crystal; theory; remark; result
InAs/In0.375Al0.625As0.5Sb0.5 on GaSb(110); ML-HSE06+SOC; this method failed a lab check; conduction band step from InAs to In0.375Al0.625As0.5Sb0.5 1.0 eV
GaP0.1875As0.8125/Al0.875Ga0.125As0.875Sb0.125 heterojunction, strained to Al0.875Ga0.125P (110); ML-HSE06+SOC; this method failed a lab check; conduction band step from GaAs0.8125P0.1875 to Al0.875Ga0.125As0.875Sb0.125 -0.5 eV
ZnTe0.5625Se0.4375/Hg0.4375Zn0.25Cd0.125Mg0.1875Se heterojunction, strained to InP (001); ML-HSE06+SOC; this method failed a lab check; conduction band step from ZnSe0.4375Te0.5625 to Hg0.4375Zn0.25Cd0.125Mg0.1875Se -1.3 eV
Ge/GaAs0.9375Sb0.0625 on AlAs0.875Sb0.125(001); ML-HSE06+SOC; this method failed a lab check; conduction band step from Ge to GaAs0.9375Sb0.0625 0.0 eV
InP/Ga0.0625Al0.9375Sb heterojunction, strained to InP (001); ML-HSE06+SOC; this method failed a lab check; conduction band step from InP to Al0.9375Ga0.0625Sb 0.6 eV
AlAs0.125Sb0.875/InP on InSb(001); ML-HSE06+SOC; this method failed a lab check; conduction band step from AlAs0.125Sb0.875 to InP -0.9 eV
In0.625Ga0.375As0.25P0.75/AlSb on GaSb(001); ML-HSE06+SOC; this method failed a lab check; conduction band step from In0.625Ga0.375As0.25P0.75 to AlSb 1.1 eV
Ga0.625Al0.375P/In0.4375Al0.5625As0.375P0.625 heterojunction, strained to GaAs (110); ML-HSE06+SOC; this method failed a lab check; conduction band step from Al0.375Ga0.625P to In0.4375Al0.5625As0.375P0.625 0.0 eV